Within ML-r2SCAN+rVV10, Rh₂MgF₈ [C2/m, No. 12] (remark: without LO-TO splitting) is found to have a highest optical phonon frequency at Γ of 628 cm^-1.
PbZr2O6 [Pbcn] was studied in ML-HSE06 (remark: without LO-TO splitting), where its highest optical phonon frequency at Γ equals 748 cm^-1.
Within ML-r2SCAN+rVV10, Be2Ga2Se2S3 [P-3m1] (remark: without LO-TO splitting) is found to have a highest optical phonon frequency at Γ of 708 cm^-1.
Within ML-r2SCAN, ZnBiF₅ [C2/c, No. 15] (remark: without LO-TO splitting) is found to have a highest optical phonon frequency at Γ of 519 cm^-1.
Ru₄Cd₉Sc₃O₁₈F₆ [P2₁/c, No. 14] was studied in ML-r2SCAN (remark: without LO-TO splitting), where its highest optical phonon frequency at Γ equals 722 cm^-1.
Within ML-HSE06+D3, Cs4VAg4P2Se3S8 [C2/c] (remark: without LO-TO splitting) is found to have a highest optical phonon frequency at Γ of 588 cm^-1.
Si4C3 [I213] was studied in ML-r2SCAN (remark: without LO-TO splitting), where its highest optical phonon frequency at Γ equals 884 cm^-1.
Within ML-r2SCAN, SnLu2PtO5 [P4/mbm] (remark: without LO-TO splitting) is found to have a highest optical phonon frequency at Γ of 729 cm^-1.
Ag₂Cu₄Lu₂GdF₂₄ [C2, No. 5] was studied in ML-PBEsol+U (remark: without LO-TO splitting), where its highest optical phonon frequency at Γ equals 581 cm^-1.
NbCrYO₇ [R3m, No. 160] was studied in ML-r2SCAN (remark: without LO-TO splitting), where its highest optical phonon frequency at Γ equals 1020 cm^-1.
Within ML-r2SCAN, Ca2NF [Fd-3m] (remark: without LO-TO splitting) is found to have a highest optical phonon frequency at Γ of 506 cm^-1.
GaTl₂PSe₂S₂ [P1, No. 1] was studied in ML-r2SCAN (remark: without LO-TO splitting), where its highest optical phonon frequency at Γ equals 498 cm^-1.
Within ML-r2SCAN+U, TiNaF₄ [P2₁/c, No. 14] (remark: without LO-TO splitting) is found to have a highest optical phonon frequency at Γ of 606 cm^-1.
Within ML-r2SCAN+U, NiAg₂GeO₄ [P2/m, No. 10] (remark: without LO-TO splitting) is found to have a highest optical phonon frequency at Γ of 680 cm^-1.
CaSr₂P₂ [Ibam, No. 72] was studied in ML-r2SCAN+rVV10 (remark: without LO-TO splitting), where its highest optical phonon frequency at Γ equals 312 cm^-1.
Within ML-r2SCAN, Ti₂ZnCaO₆ [R3, No. 146] (remark: without LO-TO splitting) is found to have a highest optical phonon frequency at Γ of 726 cm^-1.
PrGeBO₅ [P3₁, No. 144] was studied in ML-r2SCAN (remark: without LO-TO splitting), where its highest optical phonon frequency at Γ equals 1079 cm^-1.
Within ML-r2SCAN+rVV10, Ga₂CdSe₄ [P-1, No. 2] (remark: without LO-TO splitting) is found to have a highest optical phonon frequency at Γ of 266 cm^-1.
AuF₃ [R-3c, No. 167] was studied in ML-r2SCAN (remark: without LO-TO splitting), where its highest optical phonon frequency at Γ equals 491 cm^-1.
Pb₁₂Ru₃Ca₃O₂₉ [P-1, No. 2] was studied in ML-r2SCAN (remark: without LO-TO splitting), where its highest optical phonon frequency at Γ equals 673 cm^-1.
Within ML-r2SCAN+U, MnSrGe₂O₆ [C2/c, No. 15] (remark: without LO-TO splitting) is found to have a highest optical phonon frequency at Γ of 830 cm^-1.
BeB₂ON₂ [P3m1, No. 156] was studied in ML-r2SCANh (remark: without LO-TO splitting), where its highest optical phonon frequency at Γ equals 1161 cm^-1.
Within ML-r2SCAN, Na6VF12 [R-3] (remark: without LO-TO splitting) is found to have a highest optical phonon frequency at Γ of 626 cm^-1.
Within ML-r2SCAN, GaAl₇Sb₈Te₂₄ [C2, No. 5] (remark: without LO-TO splitting) is found to have a highest optical phonon frequency at Γ of 347 cm^-1.
Within ML-r2SCAN+U, Sr2FeCu2CoO7 [Ima2] (remark: without LO-TO splitting) is found to have a highest optical phonon frequency at Γ of 710 cm^-1.
RhInScZr₃F₂₁ [R-3, No. 148] was studied in ML-r2SCAN+U (remark: without LO-TO splitting), where its highest optical phonon frequency at Γ equals 683 cm^-1.
Within ML-r2SCAN, La8Zr3TiSn2O24 [P21/c] (remark: without LO-TO splitting) is found to have a highest optical phonon frequency at Γ of 743 cm^-1.
Within ML-r2SCAN, Al₈Ni₅Na₅O₂₄ [Amm2, No. 38] (remark: without LO-TO splitting) is found to have a highest optical phonon frequency at Γ of 855 cm^-1.
Within ML-r2SCAN+rVV10, CdNa₂TeS [P3m1, No. 156] (remark: without LO-TO splitting) is found to have a highest optical phonon frequency at Γ of 261 cm^-1.
Within ML-r2SCANh, Au₂Ga₄Be₃N₈ [P2₁2₁2₁, No. 19] (remark: without LO-TO splitting) is found to have a highest optical phonon frequency at Γ of 911 cm^-1.
MnSr₄F₁₀ [I4/m, No. 87] was studied in ML-r2SCAN+U+rVV10 (remark: without LO-TO splitting), where its highest optical phonon frequency at Γ equals 350 cm^-1.
V₅ZnRb₄O₁₅Cl [P4, No. 75] was studied in ML-r2SCAN (remark: without LO-TO splitting), where its highest optical phonon frequency at Γ equals 1043 cm^-1.